The (001) surface of Mg4Cd4Se3S5 (space group P-4m2) was studied in ML-r²SCAN, where its E_vac − E_VBM equals 5.98 eV.
Within ML-r²SCAN, the (110) surface of In2Ga13RhO24 (space group P-1) is found to have an E_vac − E_VBM of 5.76 eV.
The (110) surface of AgTaO4 (space group P-1) was studied in ML-r²SCAN, where its E_vac − E_VBM equals 6.97 eV.
The (1 0 0) surface of sodium scandium telluride NaScTe2 (space group Fd-3m, #227) was studied in ML-r²SCAN, where its E_vac − E_VBM equals 5.02 eV.
Within ML-r²SCAN, the KC2VO4N4H6 (1 1 1) surface (space group Fdd2, #43) is found to have an E_vac − E_VBM of 5.94 eV.
Within ML-r²SCAN+rVV10, the (11-20) surface of aluminum sulfide Al2S3 (space group P61, #169) is found to have an E_vac − E_VBM of 6.51 eV.
Within ML-r²SCAN, the SrLi2GeS4 (01-12) surface (space group P3221, #154) is found to have an E_vac − E_VBM of 5.85 eV.
the BaSb2O4 (1 0 0) surface (space group C2/m, #12) was studied in ML-r²SCAN, where its E_vac − E_VBM equals 5.25 eV.
The (21-30) surface of zinc beryllium telluride ZnBe3Te4 (space group P63mc, #186) was studied in ML-r²SCAN+rVV10, where its E_vac − E_VBM equals 5.50 eV.
Within ML-r²SCAN+rVV10, the SrY2Mg2GeS7 (0 1 -2) surface (space group P-1, #2) is found to have an E_vac − E_VBM of 4.98 eV.
The (221) surface of KPF6 (space group Fm-3m) was studied in ML-r²SCAN, where its E_vac − E_VBM equals 9.31 eV.
the Th4GaCuC2I10 (2 0 -1) surface (space group C2/m, #12) was studied in ML-r²SCAN+rVV10, where its E_vac − E_VBM equals 4.85 eV.
The (1 1 1) surface of strontium titanium tin oxide Sr2TiSnO6 (space group Fm-3m, #225) was studied in ML-r²SCAN, where its E_vac − E_VBM equals 4.76 eV.
the Ru2Te3Se (1 2 0) surface (space group Pm, #6) was studied in ML-r²SCAN+rVV10, where its E_vac − E_VBM equals 4.86 eV.
Within ML-r²SCAN+rVV10, the KIn3SnGe3As10 (0 0 1) surface (space group P21212, #18) is found to have an E_vac − E_VBM of 3.24 eV.
the C5H7CdCl2N3O3 (0 1 1) surface (space group P-1, #2) was studied in ML-r²SCAN+rVV10, where its E_vac − E_VBM equals 6.94 eV.
the Nd2Ge2O7 (1 3 1) surface (space group C2/m, #12) was studied in ML-r²SCAN (remark: 4f levels left out), where its E_vac − E_VBM equals 6.25 eV.
The (0 0 1) surface of niobium oxide Nb2O5 (space group C2/m, #12) was studied in ML-r²SCAN, where its E_vac − E_VBM equals 8.56 eV.
The (1 0 0) surface of rubidium vanadium chloride Rb2VCl5 (space group C2/c, #15) was studied in ML-r²SCAN+U, where its E_vac − E_VBM equals 5.41 eV.
the Li2CS3 (3 1 0) surface (space group C2/c, #15) was studied in ML-r²SCAN, where its E_vac − E_VBM equals 5.50 eV.
Within ML-r²SCAN, the (100) surface of Ba4CaCrSi8La4O28 (space group Fmm2) is found to have an E_vac − E_VBM of 3.70 eV.
Within ML-r²SCAN, the (100) surface of Co2Ge3O8 (space group C2/m) is found to have an E_vac − E_VBM of 4.81 eV.
Within ML-r²SCAN, the (001) surface of RbCd4As3 (space group P4/mmm) is found to have an E_vac − E_VBM of 2.22 eV.
Within ML-r²SCAN, the (210) surface of TlBa2TaO6 (space group Fm-3m) is found to have an E_vac − E_VBM of 4.76 eV.
Within ML-r²SCAN+rVV10, the AlSi8As (11-20) surface (space group R3m, #160) is found to have an E_vac − E_VBM of 5.13 eV.
The (10-1) surface of C12H9F6N4P (space group P21) was studied in ML-r²SCAN+rVV10, where its E_vac − E_VBM equals 6.20 eV.
The (11-20) surface of Dy3CoGaS7 (space group P63) was studied in ML-r²SCAN (remark: 4f levels left out), where its E_vac − E_VBM equals 4.45 eV.
Within ML-r²SCAN+U, the NH4CoBr3 (0 0 1) surface (space group P-1, #2) is found to have an E_vac − E_VBM of 6.47 eV.
the Mg10Si3Ge2Se20 (1 0 0) surface (space group P41, #76) was studied in ML-r²SCAN, where its E_vac − E_VBM equals 5.85 eV.
The (100) surface of SrAu2SnS4 (space group I222) was studied in ML-r²SCAN+rVV10, where its E_vac − E_VBM equals 6.08 eV.
Within ML-r²SCAN+rVV10, the (001) surface of CO2 (space group Pnma) is found to have an E_vac − E_VBM of 9.00 eV.
Within ML-r²SCAN, the (1 1 2) surface of magnesium iridium aluminum oxide MgIrAlO4 (space group Cmcm, #63) is found to have an E_vac − E_VBM of 4.90 eV.